Estimates for ideal, clean interfaces

When rhombohedral NdAlO3(11-20) covered by cubic ScNiSb(110) is calculated with surrogate r2SCAN+rVV10, the work of separation W_sep is 1.4 J/m^2.
When C2/m Nb6C5(021) on Pm-3m AuZn(100) is calculated with surrogate r2SCAN+rVV10, the work of separation W_sep is 2.7 J/m^2.
When cubic K2O(110) covered by hexagonal TiSe(10-10) is calculated with surrogate r2SCAN+rVV10 (remark: this method failed a lab check: work of separation), the work of separation W_sep is 0.4 J/m^2.
When hexagonal InGaO3(10-12) covered by trigonal TiTe2(0001) is calculated with surrogate r2SCAN+rVV10 (remark: this method failed a lab check: work of separation), the work of separation W_sep is 0.4 J/m^2.
When P42/mnm RuO2(110) on C2/c Lu2SiO5(10-1) is calculated with surrogate r2SCAN+rVV10 (remark: this method failed a lab check: work of separation), the work of separation W_sep is 1.3 J/m^2.
We ran surrogate r2SCAN+rVV10 on hexagonal ScB2(0001) covered by CsCl-type YbPd(111) and found that its work of separation W_sep is 4.1 J/m^2.
We ran surrogate r2SCAN+rVV10 on Im-3m Li(110) on P63mc ZnO(10-10) (remark: this method failed a lab check: work of separation) and found that its work of separation W_sep is 1.7 J/m^2.
When delafossite CuCrO2(1-102) covered by tetragonal Ti5Se4(110) is calculated with surrogate r2SCAN+rVV10 (remark: this method failed a lab check: work of separation), the work of separation W_sep is 0.9 J/m^2.
We ran surrogate r2SCAN+rVV10 on rhombohedral MoS2(0001) covered by Th3P4-type Th3Sb4(110) and found that its work of separation W_sep is 0.5 J/m^2.
When Fm-3m CoSi2(110) on P63/mmc Ti2GaC(10-10) is calculated with surrogate r2SCAN+rVV10, the work of separation W_sep is 2.1 J/m^2.
We ran surrogate r2SCAN+rVV10 on CuZn(110) on a W-terminated W2B(001) substrate (remark: this method has passed no lab check, and failed one on pairs that react) and found that its work of separation W_sep is 4 J/m^2.
We ran surrogate r2SCAN+rVV10 on Ce(111) on SiC(11−20) (4H structure) (remark: this method failed its lab check) and found that its work of separation W_sep is 3.2 J/m^2.